Na2GdIO6 [No. 14] | ML-DFT-r2SCAN | electronic permittivity 3.50